ML-r2SCAN+rVV10 with HSE06 band edges predicts that R-3m Ba3Nb2O8(0001) on F-43m BN(110) has a valence-band offset (Ba3Nb2O8 minus BN) of 1.49 eV.

ML-r²SCAN gives Ba4SiMo9N6O2 in No. 63 a predicted energy band gap of 0.00 eV.

ML-r2SCAN+rVV10 gives the FeAl3Si2(001)/AlInAs2(100) [zincblende (110)] interface (remark: this method failed a lab check) a work of separation of 1.60 J/m^2.

ML-r²SCAN predicts that Rb2Cr2Bi4SeO15 in P-1 has a formation energy per atom of -1.57 eV/atom.

ML-r2SCAN+rVV10 predicts that a two-layer Ag2IF(H2O) slab (remark: this method failed a lab check) has a work of separation of 0.568 J/m^2.

ML-HSE gives aluminum monoxycarbide in No. 115 an electronic part of the relative permittivity (εel) of 4.87.

ML-r²SCAN predicts that the crystalline Mo3WC4/a-Al2O3 interface, interfacial oxygen 7 nm⁻² (remark: a learned potential made the glass) has a W_sep (unrelaxed) of 1.80 J/m^2.

ML-r2SCAN with HSE06 band edges gives C49-TiSi2/AlGaN2(0001) (remark: this method failed a lab check) an electron injection barrier of 1.27 eV.